Learned estimates of DFT results for real and hypothetical materials (not simulated directly):

[ML-r2SCAN] La4Al5 in P63/mmc, (10-10) surface: work function = 2.79 eV
[ML-r2SCAN] (1 1 1) Co₄Ti₂SmB₇ surface in Fmmm, no. 69: work function = 3.77 eV